# Neural-network predictions (not first-principles results)

ML-r2SCAN+rVV10 with HSE06 band edges run on Pnna BiTaO4(010) on I-42d CuInSe2(110) finished: barrier height for holes going from BiTaO4 to CuInSe2 = -2.11 eV
ML-r2SCAN+rVV10 with HSE06 band edges run on antifluorite K2S(110) on an orthorhombic Sr2Nb2O7(010) substrate finished: barrier height for holes going from K2S to Sr2Nb2O7 = 2.27 eV
ML-r2SCAN+rVV10 with HSE06 band edges run on Fm-3m MgO(100) on Pnnm RuP2(101) finished: barrier height for holes going from MgO to RuP2 = -2.06 eV
ML-r2SCAN+rVV10 with HSE06 band edges run on cubic SrO(100) on a tetragonal SrWO4(001) substrate finished: barrier height for holes going from SrO to SrWO4 = 2.16 eV